# Properties predicted by machine learning for real and hypothetical materials (not simulated directly)

ML-r2SCAN meta-GGA gives Pd1 Sc5 Se4 (I4/mmm) a daylight through a 10 nm film of 61.5 %.